Machine-learning estimates, not calculations

1. hexagonal Nb3Se4(10-10)/rock-salt LiI(110) interface: estimated r2SCAN+rVV10 (remark: this method failed a lab check: work of separation) work of separation W_sep 0.5 J/m2